non-crystalline Ge16As21Se28S35
functional: ML-r2SCAN+rVV10
remark: a learned potential made the glass
ΔEf: -0.1 eV/atom

amorphous Zn44Mo23Si20Ge13 oxide
functional: ML-r2SCAN+rVV10
remark: a learned potential made the glass
ΔEf: -2.1 eV/atom

non-crystalline Ti53Ge25Si22
functional: ML-r2SCAN+rVV10
remark: a learned potential made the glass
ΔEf: -0.5 eV/atom

non-crystalline Si0.57Zr0.26B0.17O1.299N0.41
functional: ML-r2SCAN+rVV10
remark: a learned potential made the glass
ΔEf: -2.5 eV/atom

non-crystalline 25.8La2O3·35.2HfO2·25.2SiO2·13.8SrO
functional: ML-r2SCAN+rVV10
remark: a learned potential made the glass
ΔEf: -3.6 eV/atom

amorphous Co82Ta12Mo6 oxide
functional: ML-r2SCAN+rVV10
remark: a learned potential made the glass
ΔEf: -1.9 eV/atom

non-crystalline Si35B56O9 (mass density 2.819 g cm⁻³)
functional: ML-r2SCAN+rVV10
remark: a learned potential made the glass
ΔEf: 0.0 eV/atom

non-crystalline 37SiO2·28SnO2·17ZnO·18TiO2
functional: ML-r2SCAN+rVV10
remark: a learned potential made the glass
ΔEf: -2.5 eV/atom

non-crystalline In24As60Se16
functional: ML-r2SCAN+rVV10
remark: a learned potential made the glass
ΔEf: -0.2 eV/atom

a-Co72Mo17B11
functional: ML-r2SCAN
remark: a learned potential made the glass
ΔEf: 0.1 eV/atom

non-crystalline (In2O3)0.802(WO3)0.108(SnO2)0.09
functional: ML-r2SCAN+rVV10
remark: a learned potential made the glass
ΔEf: -1.8 eV/atom

amorphous B52Si48 oxynitride with 88% N
functional: ML-r2SCAN+rVV10
remark: a learned potential made the glass
ΔEf: -1.2 eV/atom